| Formula | Space group | Method | Estimated energy band gap [eV] |
|---|---|---|---|
| CdGa2S4 | Fd-3m | ML-HSEsol | 2.28 |
| monoclinic Rb$_{2}$Li$_{2}$CaBr$_{6}$ | C2/m, No. 12 | ML-HSE06 | 5.65 |
| Sr4BeHg4S9 | P-1 | ML-HSE06 | 2.82 |
| monoclinic ordered Rb$_{1.5}$Na$_{0.5}$PuSe$_{3}$ | C2/m, No. 12 | ML-HSE06 with spin-orbit coupling | 1.23 |
| tetragonal V$_{2}$FeNiSn$_{2}$ | I-42d, No. 122 | ML-HSE06 | 0.79 |
| Sn2Si2IF | P3m1 | ML-HSE06 | 0.84 |
| monoclinic CaMg$_{3}$Ge$_{2}$ | C2/m, No. 12 | ML-HSE06 | 0.00 |
| monoclinic ordered BeSiAs$_{1.5}$P$_{0.5}$ | C2, No. 5 | ML-QSGW | 2.05 |
| tetragonal Ni$_{2}$Au$_{2}$Zn$_{3}$Pb | I-42d, No. 122 | ML-HSE06 | 0.00 |
| trigonal Nb$_{2}$Ga$_{6}$MoO$_{15}$ | P3m1, No. 156 | ML-HSE06 | 1.18 |
| Ca4Ni6Pb5O15 | Immm | ML-G0W0 with spin-orbit coupling | 1.43 |
| C10H16Cu3N10Zn | P-1 | ML-HSE06 | 3.52 |
| triclinic Nb$_{2}$OTe$_{4}$Cl$_{10}$ | P-1, No. 2 | ML-HSE06 | 1.43 |
| AcMoN3 | C2/c | ML-HSE06 | 3.06 |
| orthorhombic H$_{20}$C$_{30}$I$_{4}$Br$_{6}$N$_{5}$Cl$_{5}$ | Ama2, No. 40 | ML-HSE06 | 2.88 |
| triclinic C$_{26}$H$_{22}$MnN$_{12}$ | P-1, No. 2 | ML-HSE06 | 3.15 |